ML-r²SCAN predicts that ZrHf2Sc2 (R-3m) has an elastic constant (C12) of 50 GPa.
ML-r2SCAN+rVV10 gives SnCdCsAs2 (P-1) an elastic constant (C12) of 16 GPa.
ML-r2SCAN+rVV10 gives Bi2RhY6 (P-62m) an elastic constant (C12) of 47 GPa.
ML-r²SCAN predicts that ErAl2GaF12 (Pnma) has an elastic constant (C12) of 46 GPa.
ML-r2SCAN+U predicts that Ba4Pt3Br2N6O2 (P1) has an elastic constant (C12) of 34 GPa.
ML-r²SCAN gives SMoO6 (P-1) an elastic constant (C12) of 14 GPa.
ML-r²SCAN gives Sb8Zr (I4/mmm) an elastic constant (C12) of 37 GPa.
ML-r²SCAN gives WMgTb2CaO8 (P21/c) an elastic constant (C12) of 105 GPa.
ML-r²SCAN predicts that Co5ZnS4 (P4/mmm) has an elastic constant (C12) of 64 GPa.
ML-r²SCAN gives GaSr3N (Pm-3m) an elastic constant (C12) of 21 GPa.
ML-r²SCAN predicts that AlCo2 (Cmcm) has an elastic constant (C12) of 128 GPa.
ML-r²SCAN predicts that Ni2GaS3 (Cc) has an elastic constant (C12) of 60 GPa.
ML-r²SCAN gives Cu6La2Pb2Ra2Se13 (Fmm2) an elastic constant (C12) of 33 GPa.
ML-r2SCAN+rVV10 predicts that AgCuTi4Te8 (Im-3m) has an elastic constant (C12) of 42 GPa.
ML-r²SCAN predicts that In6YLa3Ge4 (P21/c) has an elastic constant (C12) of 41 GPa.
ML-r²SCAN predicts that MgTl6Ni2Ag (Pmn21) has an elastic constant (C12) of 35 GPa.
ML-r²SCAN gives Ga8CrNd2 (P4/mmm) an elastic constant (C12) of 29 GPa.
ML-r²SCAN predicts that PuCr4Al8 (I4/mmm) has an elastic constant (C12) of 29 GPa.
ML-r²SCAN gives Zn2BeLa6 (P-62m) an elastic constant (C12) of 26 GPa.
ML-r²SCAN gives Ru3CaGa4 (Pmmm) an elastic constant (C12) of 103 GPa.
ML-r2SCAN+rVV10 gives Si3SnTe6 (Pnma) an elastic constant (C12) of 10 GPa.
ML-r2SCAN+U gives V2Mn3Si3O12 (P-1) an elastic constant (C12) of 116 GPa.
ML-r²SCAN gives SrY2Al12Ge6Au3 (Cmc21) an elastic constant (C12) of 52 GPa.
ML-r²SCAN gives MgSb8N14 (Cmcm) an elastic constant (C12) of 92 GPa.